Estimates for ideal, clean interfaces

At the ML-r2SCAN+rVV10 level, tetragonal PtS(112) covered by hexagonal TaSi2(0001) (remark: this method failed a lab check: work of separation) shows a work of separation of 3.46 J/m². At the ML-r2SCAN+rVV10 level, P63/mmc Ta3AlC2(0001) on Fm-3m Pt(100) shows a work of separation of 6.71 J/m². According to ML-r2SCAN+rVV10, orthorhombic Ca2Ge(001) covered by orthorhombic LaRh(010) (remark: this method failed a lab check: work of separation) has a work of separation of 1.13 J/m². According to ML-r2SCAN+rVV10, rhombohedral MgTiO3(01-12) covered by rhombohedral RbSmS2(10-14) has a work of separation of 0.69 J/m².